Predictions of a model fitted to DFT.

ML-r2SCAN gives Ra2Si (space group Fm-3m) a cohesive energy E_c of 2.75 eV atom⁻¹.
ML-r2SCAN gives Ir2Ni3La2B4 (space group Fmmm) a cohesive energy E_c of 6.12 eV atom⁻¹.
ML-r2SCAN predicts that Ba2La4YAu6 (space group P4/mmm) has a cohesive energy E_c of 4.26 eV atom⁻¹.
ML-r2SCAN predicts that ScBaS2F (space group P4/mmm) has a cohesive energy E_c of 5.40 eV atom⁻¹.
ML-r2SCAN+rVV10 predicts that Sn2Te6Mo2Au5 (space group Pmma) has a cohesive energy E_c of 3.65 eV atom⁻¹.
ML-r2SCAN+rVV10 gives SnSeO2 (space group P-1) a cohesive energy E_c of 4.16 eV atom⁻¹.
ML-r2SCAN gives Ca3Ni4Ir2 (space group C2/m) a cohesive energy E_c of 4.56 eV atom⁻¹.
ML-r2SCAN predicts that SrLaAlPbO5 (space group C2) has a cohesive energy E_c of 5.86 eV atom⁻¹.
ML-r2SCAN predicts that CuMn5 (space group P-3m1) has a cohesive energy E_c of 3.34 eV atom⁻¹.
ML-r2SCAN predicts that SrAg6Si6 (space group Immm) has a cohesive energy E_c of 3.57 eV atom⁻¹.
ML-r2SCAN predicts that MoFe2O6 (space group Pc) has a cohesive energy E_c of 5.32 eV atom⁻¹.
ML-r2SCAN gives NbRbN2 (space group Fd-3m) a cohesive energy E_c of 5.22 eV atom⁻¹.
ML-r2SCAN predicts that IrBi3O6 (space group P-6m2) has a cohesive energy E_c of 4.06 eV atom⁻¹.
ML-r2SCAN predicts that Ag4Mg4B4Te9S3 (space group Cc) has a cohesive energy E_c of 3.46 eV atom⁻¹.
ML-r2SCAN gives GaLi2Ni2 (space group R-3m) a cohesive energy E_c of 3.28 eV atom⁻¹.
ML-r2SCAN+rVV10 predicts that PdCuFeS4 (space group P6222) has a cohesive energy E_c of 4.03 eV atom⁻¹.
ML-r2SCAN predicts that ZrScF7 (space group Imm2) has a cohesive energy E_c of 5.85 eV atom⁻¹.
ML-r2SCAN predicts that Ta6Mg4GeC8 (space group P2/m) has a cohesive energy E_c of 6.81 eV atom⁻¹.
ML-r2SCAN+rVV10 gives Se10H11LaO8Zn (space group P21) a cohesive energy E_c of 3.63 eV atom⁻¹.
ML-r2SCAN predicts that ZnMg2AsN (space group P4/mmm) has a cohesive energy E_c of 3.07 eV atom⁻¹.
ML-r2SCAN+rVV10 predicts that Sr2I2Cl (space group P-1) has a cohesive energy E_c of 3.65 eV atom⁻¹.
ML-r2SCAN+rVV10 predicts that C16H14AgN2O4 (space group C2/c) has a cohesive energy E_c of 5.07 eV atom⁻¹.
ML-r2SCAN predicts that Pt5SrSi2 (space group Immm) has a cohesive energy E_c of 5.81 eV atom⁻¹.
ML-r2SCAN predicts that YIrB2O6 (space group R-3) has a cohesive energy E_c of 6.53 eV atom⁻¹.
ML-r2SCAN+rVV10 gives TiTeO4 (space group C2/c) a cohesive energy E_c of 5.34 eV atom⁻¹.
ML-r2SCAN predicts that Ir3Ni5Fe3VAl3 (space group Cmcm) has a cohesive energy E_c of 5.36 eV atom⁻¹.
ML-r2SCAN gives Ni36Ga2VSb9 (space group Pm) a cohesive energy E_c of 4.30 eV atom⁻¹.
ML-r2SCAN+rVV10 gives Bi2SmCs3Te3Se12 (space group P-1) a cohesive energy E_c of 3.26 eV atom⁻¹.
ML-r2SCAN predicts that Zn2Cu2Ge3O8 (space group P-1) has a cohesive energy E_c of 4.39 eV atom⁻¹.
ML-r2SCAN gives IrAl3O6 (space group P2/c) a cohesive energy E_c of 6.10 eV atom⁻¹.
ML-r2SCAN predicts that K6Sr2CaGe3O12 (space group P-1) has a cohesive energy E_c of 4.60 eV atom⁻¹.
ML-r2SCAN gives Au2Mo (space group I4/mmm) a cohesive energy E_c of 4.04 eV atom⁻¹.